A fitted model's guesses for real and hypothetical materials (not calculations):

With ML-r2SCAN+U, we obtain for monoclinic LuWO4 (P2/c) a vib. free energy (200 K) of 54.8 meV atom⁻¹.

Calculations on triclinic NiBi9Rh2Au9 (P-1) with ML-r²SCAN yield a magnetic moment per atom of 0.000 μB per atom.